- TlICl4 (C2/c): ML-HSE06 predicted Eg 2.73 eV
- a-GaAsTe (atomic ratio Ga:As:Te = 8:43:49): ML-r2SCAN+rVV10 (remark: a learned potential made the glass) ρ 5.30 g/cm3
- a-Al–Ba–Si–B–O–N (21.6 at.% Al, 17.1 at.% Ba, 4.5 at.% Si, 1.8 at.% B, 42.3 at.% O and 12.6 at.% N): ML-r2SCAN (remark: a learned potential made the glass) static relative permittivity εr 11.7
- SrGe2As2 (R-3m), Ge_Sr–Sr_Ge double antisite, charge: 0: ML-r2SCAN+rVV10 defect formation energy E_form of a closely spaced antisite pair 1.94 eV
- RbCuO2 (P4): ML-r2SCAN+U compression modulus 34.2 GPa
- Cu(111) coating on BaO(001): ML-r2SCAN+rVV10 (remark: this method failed a lab check) separation work 0.81 J m⁻²
- MgTeKF (P63/mmc): ML-r2SCAN static dielectric constant κ 9.4
- Cu3Au(111) coating on ZnWO4(010): ML-r2SCAN+rVV10 (remark: this method failed a lab check) separation work 0.76 J m⁻²
- Sb2TlO4F (C2/m): ML-r2SCAN average electron effective mass 0.69 m₀
- HgAgBaRbS4O16 (Cc): ML-r2SCAN r2SCAN electronic dielectric constant 3.12
- Sc(0001) coating on 4H-structured SiC(11−20): ML-r2SCAN+rVV10 with HSE06 band edges n-type Schottky barrier height 1.43 eV
- TbPtSb (F-43m), Mo on Sb's site: ML-HSE06 (remark: further charges may be stable; 4f levels left out) transition level ε(+1/0) measured from the VBM 0.01 eV
- amorphous Si81Sc19 oxynitride with 18% N: ML-r2SCAN (remark: a learned potential made the glass) formation energy E_f -2.65 eV/atom
- SnLaPb2NaSe5 (Cm): ML-PBEsol shear modulus 21.3 GPa
- Ba4Te3S (Pmmm), at 300 K: ML-r2SCAN+rVV10 phonon thermal conductivity of the isotopically pure crystal 3.4 W m-1 K-1
- FeSi2(110) (Pnnm), from the bulk band edges: ML-r2SCAN ionization potential (IP) 5.03 eV
- 1L Bi2Te3 in contact with Ir(111): ML-r2SCAN+rVV10 with HSE06 band edges (remark: this method failed a lab check) n-type Schottky barrier height -0.59 eV
- Cd7ZnTe8 (F-43m), Cd and Zn on each other's sites, charge: 0: ML-r2SCAN+rVV10 defect formation energy E_form of a closely spaced antisite pair -0.10 eV
- Zr2CO (P4/mmm): ML-r2SCAN compression modulus 227 GPa
- Al2BeO4(10-10) (R-3): ML-r2SCAN ionization potential (IP) 6.56 eV
- GaP(100)–ZrNi interface: ML-r2SCAN interfacial energy γ -0.49 J m⁻²
- SnCuTeO6(201) (C2/c), from the bulk band edges: ML-r2SCAN ionization potential (IP) 7.27 eV
- ZnCdSe2 (Pmn21), cadmium-site lanthanum (La(Cd)): ML-HSE06 (remark: further charges may be stable) transition level ε(+1/0) measured from the VBM 1.85 eV
- InxGa1−xAs (x = 0.6875)/AlAs1−xSbx (x = 0.4375) interface on a (001) GaAs0.5625Sb0.4375 substrate: ML-HSE06 + SOC (remark: this method failed a lab check) conduction band discontinuity ΔEc (positive if higher in AlAs0.5625Sb0.4375) 0.95 eV
- AlSn2B2(100) (P4/mbm): ML-r2SCAN E_surf 0.59 J m⁻²
- La6C2N (C2/m): ML-r2SCAN bulk resistivity at room temperature 105 uOhm cm
- 1L MoSe2 in contact with NbS2: ML-r2SCAN+rVV10 with HSE06 band edges (remark: this method failed a lab check) n-type Schottky barrier height 1.76 eV
- CdIn2GeTeSe3 (Cm), indium vacancy migration, ion charge: 1, path: the easiest: ML-r2SCAN on a learned potential's paths migration barrier 0.82 eV
- a-SiS2/InGaAs2 interface: ML-r2SCAN with hybrid band edges (remark: a learned potential made the glass; this method failed a lab check) ΔEc (SiS2 minus InGaAs2) 2.91 eV
- β-(AlxGa1−x)2O3 (x = 0.25)/β-Al1.25In0.25Ga0.5O3 interface on a (010) β-Al0.25Ga1.75O3 substrate: an ML model of a dielectric-dependent hybrid + SOC (remark: this method failed a lab check) conduction band discontinuity ΔEc (positive if higher in β-Al1.25In0.25Ga0.5O3) 0.25 eV
- Fe6ZnSeO13(100) (Pnma), from the bulk band edges: ML-r2SCAN+U ionization potential (IP) 7.09 eV
- ScNb3O9 (C2/c), (11-1) surface: ML-r2SCAN ionization potential (IP) 7.91 eV